Estimates, from a fitted model

Q: What is the ML-estimated band gap energy of K₀.₃Na₀.₇F?
A: 10.79 eV.
The room-temperature ML-estimated lattice constant a of Li₀.₀₀₃SiH₀.₀₅₇O₂.₀₃ (space group P4₂/mnm) is 4.164 Å.
Moreover, SbPd₃ has an ML-estimated melting point T_m of 1500 K.
In the case of Im3̄ ScP₁₂Os₄, the room-temperature ML-estimated bulk modulus is 184 GPa.
Furthermore, SrLu₂Se₄ exhibits an ML-estimated band gap of 2.60 eV.
The ML-estimated C_11 of Mo3Sb6.15Te0.85 (room temperature) is 185 GPa.
Sn₀.₉₉₅₆Se₀.₅O₀.₅ / ML-estimated thermal conductivity / 1.12 W/(m K)
The reference value for the ML-estimated fundamental band gap of Sr₀.₄Ba₀.₆O is 4.7 eV.